Neural-network predictions for materials that may not exist (not simulated directly):

When RbYRuH₆ (#216) is calculated with ML-DFT-r2SCAN, the hole effective mass is 26.8 m0.

When BaPt₂SnTi(013) surface (#11) is calculated with ML-DFT-r2SCAN, the surface energy per unit area is 0.92 J m-2.

When Y(0001) on Ti-ended CaTiO3(010) (orthorhombic perovskite structure) is calculated with ML-r²SCAN+rVV10 with HSE06 band edges, the n-type Schottky barrier height is 0.10 eV.

When Si₁₉.₁La₁₂.₅P₅.₁O₅₀.₇N₁₂.₇ glass is calculated with ML-r²SCAN with HSE06's shift (remark: a learned potential made the glass; this method failed a lab check), the predicted optical gap E_opt from Tauc extrapolation is 5.17 eV.

When Mn₃Ta₂C₄(312̄) surface (#12) is calculated with ML-DFT-r2SCAN, the E_vac − EF is 4.06 eV.

When Rb₂ZnHfS₄ (#10) is calculated with ML-r²SCAN+rVV10, the hole effective mass is 0.85 m0.

When CaY3Se4 (Cmmm) is calculated with ML-DFT-r2SCAN, the E_form is -2.09 eV atom⁻¹.

We ran ML-DFT-r2SCAN on the Si–Ti exchange defect in pentatitanium trisilicide (Ti₅Si₃) (#140) (charge: 0) and found that its ΔE for site exchange of a nearby atom pair is 3.09 eV.

When the Re (101̄0)/1L-SnO junction is calculated with ML-r²SCAN+rVV10 with HSE06 band edges (remark: this method failed a lab check), the n-type Schottky barrier height is 1.77 eV.

We ran ML-optB86b-vdW on TlGaAl₂As₄ (#82) and found that its predicted band gap is 0.52 eV.

We ran ML-r²SCAN+rVV10 with HSE06 band edges on a Li (110)/YVO₄ (110) stack and found that its n-type Schottky barrier height is 0.23 eV.

When La₅S₆ (#12) is calculated with ML-r²SCAN+rVV10, the unscreened plasma frequency is 3.58 eV.

We ran ML-DFT-r2SCAN on a neutral sulfur vacancy defect in Sr₂GeS₄ (#11) (S-rich) and found that its E_f is 1.70 eV.

We ran ML-r²SCAN+rVV10 with HSE06 band edges on the CaZnF₄ (112)/LiO (0001) heterojunction and found that its valence-band edge of CaZnF₄ above that of LiO is -4.40 eV.

We ran ML-r²SCAN+rVV10 on amorphous In53Bi23Nb12Ga12 oxide (remark: a learned potential made the glass) and found that its mass density (ρ) is 6.88 g/cm^3.

When Cr₃Si₄(101̄4) surface (#166) is calculated with an ML model of the study of adsorption in HSE06+D4 (starting from r²SCAN's structures), the O* adsorption energy ΔE_ads (hybrid DFT, HSE06+D4) is -1.17 eV.

We ran ML-DD-RSH-CAM on a magnesium-on-indium substitution in InGaO₃ (#194) (remark: further charges may be stable) and found that its (0/−) level relative to the valence band maximum is 1.91 eV.

When amorphous SiO2/HfO2 with an oxide layer of B, at 3.6×10¹⁴ cations/cm² is calculated with ML-DFT-r2SCAN (remark: a learned potential made the glass; this method failed a lab check; the HfO2 is largely crystalline), the gate threshold voltage shift is -0.140 V.

We ran ML-DFT-r2SCAN on Pt₄Cu₃Ga₂(0001) surface (#166) and found that its surface energy per unit area is 1.28 J m-2.

We ran ML-DFT-r2SCAN on PdH₂S₄O₁₄ (#14) (remark: without LO-TO splitting) and found that its top zone-centre optical mode is 3086 cm-1.

We ran ML-DFT-r2SCAN on amorphous As64Sr30Ta6 oxynitride with 37% N (remark: a learned potential made the glass) and found that its E_form is -1.73 eV atom⁻¹.

When ZnGaSi₄(101) surface (#123) is calculated with ML-DFT-r2SCAN, the surface energy per unit area is 0.74 J m-2.

When N on Si's site in AlSi3N5 (P21/c) is calculated with ML-r²SCAN with HSE06 band edges (remark: further charges may be stable), the (+/0) level relative to the valence band maximum is 1.58 eV.

We ran ML-DFT-r2SCAN on Ba3Bi4O9 (Cc) (temperature: 300) and found that its κL (avg., isotopically pure, 300 K, r2SCAN-BTE) is 0.71 W/m·K.

We ran ML-r²SCAN with HSE06 band edges on an antimony-on-germanium substitution in Ge₅Si₁₁ (#1) (remark: further charges may be stable) and found that its (+/0) level relative to the valence band maximum is 1.03 eV.

When Y4Mg3Ga6Ni3 (P4/mmm) is calculated with ML-r²SCAN, quasi-harmonic to first order, the average linear CTE at 300 K (r2SCAN) is 14.1 ppm/K.

When amorphous As26Se68Te6 is calculated with ML-r²SCAN+D3 (remark: a learned potential made the glass), the E_form is 0.03 eV atom⁻¹.

We ran ML-DFT-r2SCAN on CaRh₂Al (#123) and found that its unscreened plasma frequency is 5.40 eV.

We ran ML-r²SCAN+rVV10 on the Au (110)/1L-arsenene junction and found that its unrelaxed work of adhesion is 1.00 J m-2.

We ran ML-DFT (LDA) on MnCo2Si3 (Cmmm) and found that its predicted band gap is 0.00 eV.

When Y₁₄.₇Al₁₁.₂Nb₁₀.₁O₆₄ glass is calculated with ML-r²SCAN+rVV10 (remark: a learned potential made the glass), the Young's modulus is 114 GPa.

When Pd and As on each other's sites in CaPdAs (Pnma) (charge: 0) is calculated with ML-DFT-r2SCAN, the ΔE for site exchange of a nearby atom pair is 1.70 eV.